1. rhombohedral Al7CrO12 (R-3, rhombohedral): ML-r2SCAN shifted to the HSE06 gap birefringence value (Δn) at λ = 589 nm 0.0098
2. monoclinic AgCd3Cl8 (C2/m, monoclinic): ML-r2SCAN+rVV10 shifted to the HSE06 gap birefringence value (Δn) at λ = 589 nm 0.54
3. SrGe(PO4)2 (C2/m): ML-r2SCAN shifted to the HSE06 gap birefringence value (Δn) at λ = 589 nm 0.032
4. orthorhombic BaSrMgSb2 (Cmc2_1, orthorhombic): ML-r2SCAN+rVV10 shifted to the HSE06 gap birefringence value (Δn) at λ = 589 nm 0.159
5. rhombohedral CsRhO2 (R-3m, rhombohedral): ML-r2SCAN shifted to the HSE06 gap birefringence value (Δn) at λ = 589 nm 0.42
6. tetragonal Ca4SbPO (I4mm, tetragonal): ML-r2SCAN shifted to the HSE06 gap birefringence value (Δn) at λ = 589 nm 0.112
7. tetragonal C18H14N2O4 (I4mm, tetragonal): ML-r2SCAN+rVV10 shifted to the HSE06 gap birefringence value (Δn) at λ = 589 nm 0.44
8. monoclinic RaAl2Ge2O8 (C2/c, monoclinic): ML-r2SCAN shifted to the HSE06 gap birefringence value (Δn) at λ = 589 nm 0.0116
9. RaY2NiO5 (Immm): ML-r2SCAN+U shifted to the HSE06 gap birefringence value (Δn) at λ = 589 nm 0.037
10. monoclinic ordered Cs0.5K0.5AuBr4 (C2, monoclinic): ML-r2SCAN+rVV10 shifted to the HSE06 gap birefringence value (Δn) at λ = 589 nm 0.61
11. BeZnTe2 (Cm): ML-r2SCAN+rVV10 shifted to the HSE06 gap birefringence value (Δn) at λ = 589 nm 0.040
12. tetragonal ordered Na0.25Li0.5Rb0.25Se (P-42m, tetragonal): ML-r2SCAN+rVV10 shifted to the HSE06 gap birefringence value (Δn) at λ = 589 nm 0.66
13. CaZnMnO5 (C2/c): ML-r2SCAN shifted to the HSE06 gap birefringence value (Δn) at λ = 589 nm 0.71
14. CrTaO4 (I41md): ML-r2SCAN+U shifted to the HSE06 gap birefringence value (Δn) at λ = 589 nm 0.096
15. trigonal Ba3Sc2WO9 (P-3m1, trigonal): ML-r2SCAN shifted to the HSE06 gap birefringence value (Δn) at λ = 589 nm 0.0049
16. hexagonal Cs3Nb3MoTe8 (P6_3/mmc, hexagonal): ML-r2SCAN+rVV10 shifted to the HSE06 gap birefringence value (Δn) at λ = 589 nm 0.81